Estimates, from a fitted model

ML-estimated electron affinity [eV]:
BiCd₂S₂Te₃Tl | 4.15
RbSnBr3 | 3.34
CeTe₁.₃₈₇₅O₀.₄₆₂₅ | 3.77
Te₀.₄₃S₀.₅₇ | 4.29
B0.94Ga0.06P | 4.86
GeCH₆Br₃N | 3.25
Ag₂BaSnTe₄ | 4.24
Ag₇AsBa₂Ge₂S₁₁ | 3.84
S₀.₁₅Se₀.₈₅ | 4.03
Ag₂Se₀.₉₇S₀.₀₃ | 4.30
AgBiBr₄I₂Rb₂ | 3.66
BaCSBrN | 1.90
Cl₉Mg₂Na₅ | 1.16
tristrontium diarsenide | 2.12
Ru0.94Tm0.06S1.96 | 4.47
Cs3In2I8Cl | 3.78